Surrogate-model predictions

surrogate HSE06 predicts that interstitial In atoms [+1] in SnO2 (rutile) has a migration barrier of 0.57 eV.

estimated r2SCAN gives diffusing Ni interstitials, q = +1 in Sc2O3 (bixbyite) a migration barrier of 1.14 eV.

surrogate HSE06 gives As on the O site paired with a O vacancy, q = +1 in HfSiO4 (zircon-type) a long-range migration barrier of 2.92 eV.

ML-r2SCAN gives Nb interstitial with charge +2 in ZrO2 (P42/nmc) (tetragonal) an energy barrier for diffusion (excluding formation) of 2.21 eV.

surrogate HSE06 gives mobile interstitial Ru in the 0 charge state in BeO (wurtzite) a rate-limiting migration barrier of 1.13 eV.

ML-estimated r2SCAN gives As in interstitial configuration [+1] in LaAlO3 (rhombohedral) a kinetic barrier to long-range diffusion of 1.31 eV.

ML-estimated r2SCAN gives Ba migration by the vacancy mechanism in Au (Fm-3m) (fcc, on Au's site, paired with a vacancy of Au) a migration barrier of 1.74 eV.

ML-estimated r2SCAN gives diffusing Si interstitials in charge state +4 in cuprite Cu2O an activation energy for migration of 1.08 eV.

surrogate r2SCAN gives vacancy-mediated B_Ni (V_Ni partner) in NiSi2 (fluorite-type) an energy barrier for diffusion (excluding formation) of 2.48 eV.

surrogate r2SCAN predicts that P_int^+3 in TiO2 (I41/amd) (anatase) has a migration barrier of 1.83 eV.

ML-estimated HSE06 gives interstitial Co diffusion in Al2O3 (C2/m) (θ-phase, charge +2) an energy barrier for diffusion (excluding formation) of 0.45 eV.

ML-predicted r2SCAN predicts that mobile interstitial Hf in charge state +2 in InGaAs2 (ordered zinc-blende) has a migration barrier of 1.15 eV.

ML-HSE06 predicts that diffusing Pd interstitials [0] in ZnTe (F-43m) (zinc-blende) has a migration barrier of 0.4 eV.

estimated r2SCAN gives mobile interstitial Al with charge +3 in InP (F-43m) (zinc-blende) a migration barrier of 1.47 eV.

estimated HSE06 gives Mg_C–V_C pair [-4] in SiC (3C) a migration barrier of 4.84 eV.

estimated r2SCAN predicts that interstitially diffusing Mn carrying total charge +3 in CdTe (F-43m) (zinc-blende) has a migration energy of 0.81 eV.

estimated r2SCAN predicts that the As interstitial carrying total charge -1 in YF3 (Pnma) (orthorhombic) has a migration energy of 0.64 eV.

ML-r2SCAN predicts that Sn_i carrying total charge +4 in rhombohedral YOF has a migration barrier of 2.7 eV.

ML-estimated r2SCAN predicts that the Co interstitial in charge state +1 in garnet Y3Al5O12 has a migration energy of 0.62 eV.

ML-estimated HSE06 gives W(i) in charge state 0 in polar orthorhombic HfO2 a rate-limiting migration barrier of 2.43 eV.

ML-predicted r2SCAN gives Zr on interstitial sites, q = +4 in SnO (P4/nmm) (tetragonal) a rate-limiting migration barrier of 1.36 eV.

ML-predicted r2SCAN gives H migration by the interstitial mechanism in Pt (Fm-3m) (fcc) a long-range migration barrier of 0.53 eV.

surrogate r2SCAN gives Mn(i) with charge 0 in germanium a long-range migration barrier of 0.32 eV.

surrogate r2SCAN predicts that vacancy-mediated Mn_Ga (V_Ga partner) in charge state +1 in Ga2O3 (C2/m) (β-phase) has a hopping barrier for long-range diffusion of 2.85 eV.